Estimates, from a fitted model

Using Ca1 Cs6 S4? Its ML-estimated electron affinity χ is 0.90 eV.